Surrogate-model predictions

When vacancy-mediated Sb_B (V_B partner) with charge 0 in BAs (zinc-blende) is calculated with surrogate HSE06, the long-range migration barrier is 4.01 eV.
When Mo interstitial, q = +6 in SnO2 [P42/mnm] (rutile) is calculated with ML-estimated r2SCAN, the kinetic barrier to long-range diffusion is 1.3 eV.